Estimated by a model fitted to DFT

[ML-estimated r²SCAN+rVV10] LiGa(111)/PrHg(110): ideal work of separation = 1.31 J/m^2
[ML-estimated r²SCAN+rVV10] LaSn₃(100)/Ca₃Ti₂O₇(100) (remark: this method failed a lab check: work of separation): ideal work of separation = 0.87 J/m^2
[ML-estimated r²SCAN+rVV10] PrH₂(110)/ZrGe₂(001): ideal work of separation = 1.49 J/m^2
[ML-estimated r²SCAN+rVV10] R32 Ni3Se2(10-11) on Pbcn AlTaO4(010) (remark: this method failed a lab check: work of separation): ideal work of separation = 0.49 J/m^2
[ML-estimated r²SCAN+rVV10] Rh(111)/Ti₆Ge₅(110): ideal work of separation = 5.03 J/m^2
[ML-estimated r²SCAN+rVV10] NbAs(001)/GeAsSe(001) (remark: this method failed a lab check: work of separation): ideal work of separation = 2.16 J/m^2
[ML-estimated r²SCAN+rVV10] K(111)/Ag₂ZnSiS₄(010) (remark: this method failed a lab check: work of separation): ideal work of separation = 0.76 J/m^2
[ML-estimated r²SCAN+rVV10] Pd₇Se₄(110)/Cd(0001): ideal work of separation = 1.78 J/m^2
[ML-estimated r²SCAN+rVV10] TiGa₃(101)/GeS(001) (remark: this method failed a lab check: work of separation): ideal work of separation = 0.8 J/m^2
[ML-estimated r²SCAN+rVV10] P4/mmm FePt(100) on Fm-3m Ir(111): ideal work of separation = 4.73 J/m^2
[ML-estimated r²SCAN+rVV10] ZrRh₃(110)/GaP(110) (remark: this method failed a lab check: work of separation): ideal work of separation = 3.46 J/m^2
[ML-estimated r²SCAN+rVV10] Cs₂PtCl₆(100)/Tm₂O₂S(011̄1): ideal work of separation = 0.2 J/m^2
[ML-estimated r²SCAN+rVV10] Ni(001)/FeB-type ZrSi(210) interface (remark: this method has passed no lab check, and failed one on pairs that react): ideal work of separation = 3.98 J/m^2
[ML-estimated r²SCAN+rVV10] Pm-3m BaMoO3(100) on Immm V3B4(110): ideal work of separation = 3.06 J/m^2
[ML-estimated r²SCAN+rVV10] Ti₈Se₃(001)/NbB(001): ideal work of separation = 4.11 J/m^2
[ML-estimated r²SCAN+rVV10] TaB(010)/ε-GaSe(0001) (remark: this method failed a lab check: work of separation): ideal work of separation = 1.73 J/m^2